Estimates only: a machine-learned model predicted what each named method would give, and no value below is a calculation or measurement. Some random noise has been added.

The estimated r2SCAN result for the bulk-to-interface segregation energy of one P atom in place of a host Si atom sitting between the Li film and the Si(111) surface (remark: an idealized interface) is about -1.2 eV.
This section concerns a single C atom replacing Si where amorphous Ti0.8Si0.2O2 meets SiGe(001) (remark: an idealized interface; a learned potential made the glass), whose segregation energy (negative when the best interface site is more stable than a site inside the semiconductor) in estimated r2SCAN is about -1.3 eV.
Turning to an interstitial H atom at the junction of RuZn3 and Si(001) (remark: an idealized interface), the estimated r2SCAN bulk-to-interface transfer energy (dopant energy at the best interface site minus that in the semiconductor) amounts to -1.2 eV.
The entry for the N_Si substitutional defect at the ScRh/Si(001) interface (remark: an idealized interface) records the estimated r2SCAN segregation energy as -3.0 eV.
In estimated r2SCAN, the segregation energy (minimum dopant energy over interface sites minus its energy within the semiconductor) associated with an interstitial C atom located at the Si(110)/HfGe2 boundary (remark: an idealized interface) is -2.14 eV.
